Surrogate-model predictions for real and hypothetical materials (not simulated directly).

Mg$_2$BiSbO$_6$ (space group R$\bar{3}$) was studied in ML-r2SCAN, where its hole mass equals 1.53 m_e. Be$_2$CdH$_8$C$_{14}$S$_6$N$_{10}$ (space group C2/c) was studied in ML-r2SCAN+rVV10, where its hole mass equals 9.9 m_e. Within ML-r2SCAN+U, RaGe$_6$O$_{11}$ (space group Cmc2$_1$) is found to have a hole mass of 4.0 m_e. ISbCl6 (space group P-1) was studied in ML-r2SCAN+rVV10, where its hole mass equals 5.3 m_e. BaMgInGaSe$_5$ (space group Imm2) was studied in ML-r2SCAN+rVV10, without spin-orbit coupling, averaged at 300 K, over all directions, where its mean hole mass equals 0.98 mₑ. K3SmIn3B12S12I (space group P6322) was studied in ML-r2SCAN, where its hole mass equals 2.74 m_e. MgZnAsI (space group R$\bar{3}$m) was studied in ML-r2SCAN+rVV10, where its hole mass equals 0.86 m_e. Within ML-r2SCAN+rVV10, Ca$_2$Y$_2$Ga$_4$Se$_{11}$ (space group P1) is found to have a hole mass of 1.06 m_e. Within ML-r2SCAN+rVV10, Ca$_{11}$AlN$_9$ (space group Iba2) is found to have a hole mass of 2.75 m_e. InSb$_3$(PO$_4$)$_6$ (space group Pc) was studied in ML-r2SCAN, where its hole mass equals 14.6 m_e. Within ML-r2SCAN, B$_4$Pb$_8$Br$_3$ClO$_{12}$ (space group P$\bar{1}$) is found to have a hole mass of 3.3 m_e. Cu2TeBr4Cl2 (space group P-1) was studied in ML-r2SCAN+rVV10, where its hole mass equals 4.4 m_e. Within ML-r2SCAN+rVV10, C$_4$H$_4$BrN$_2$O$_3$Cs (space group P2$_1$/c) is found to have a hole mass of 12.9 m_e. Li$_3$TiF$_6$ (space group C2/c) was studied in ML-r2SCAN+U, where its hole mass equals 35 m_e. KLaTi$_2$O$_6$ (space group C2/c) was studied in ML-r2SCAN, where its hole mass equals 4.7 m_e. Within ML-r2SCAN, Rb$_2$Na$_3$InO$_4$ (space group Pnnm) is found to have a hole mass of 8.0 m_e. Within ML-r2SCAN, MgBeAl$_2$O$_4$F$_2$ (space group Pnma) is found to have a hole mass of 3.3 m_e. Within ML-r2SCAN+U, VAs4O12 (space group P21) is found to have a hole mass of 18.6 m_e. C$_{16}$H$_{15}$N$_3$S$_2$ (space group P4/mmm) was studied in ML-r2SCAN+rVV10, where its hole mass equals 6.2 m_e. Within ML-r2SCAN+U, Pb2ThO4 (space group P-6m2) is found to have a hole mass of 1.52 m_e. Within ML-r2SCAN+rVV10, Se$_4$H$_9$Br$_2$BO$_2$Ge$_2$ (space group P$\bar{1}$) is found to have a hole mass of 2.65 m_e. Within ML-r2SCAN+U+rVV10, Cs$_2$LiTeW$_2$Cl$_{11}$ (space group P$\bar{4}$) is found to have a hole mass of 9.4 m_e. Within ML-r2SCAN+rVV10, C$_5$H$_4$O$_2$N$_4$ (space group P$\bar{1}$) is found to have a hole mass of 6.3 m_e. Ca$_3$InAs$_3$ (space group Pnma) was studied in ML-r2SCAN, where its hole mass equals 0.48 m_e. Within ML-r2SCAN, Ca$_4$MgO$_5$ (space group Fm$\bar{3}$m) is found to have a hole mass of 1.79 m_e. Within ML-r2SCAN, YPO4 (space group I41md) is found to have a hole mass of 2.40 m_e. Within ML-r2SCAN+rVV10, Ba$_3$AsN (space group P6$_3$/mmc) is found to have a hole mass of 0.39 m_e. NaClO$_2$F$_2$ (space group Cmcm) was studied in ML-r2SCAN, where its hole mass equals 4.4 m_e. Within ML-r2SCAN, Na$_2$Rh$_2$W$_3$O$_{13}$ (space group Fmm2) is found to have a hole mass of 2.85 m_e. Within ML-r2SCAN+rVV10, C$_8$H$_{10}$O$_8$P$_2$U (space group P2$_1$/c) is found to have a hole mass of 6.1 m_e. Within ML-r2SCAN, BaGdGa$_3$OS$_6$ (space group P2$_1$) is found to have a hole mass of 2.00 m_e. Within ML-r2SCAN+rVV10, LiTl$_3$Ce$_2$S$_6$ (space group C2/m) is found to have a hole mass of 0.89 m_e.